Estimated by a model fitted to DFT

crystal; method; interfacial work of separation [J m⁻²]
TiN(100)/Ni₃Sn₄(100); estimated r2SCAN+rVV10; 2.14
Cmmm Ta5B6(010) on P6/mmm MgB2(0001); estimated r2SCAN+rVV10; 5.38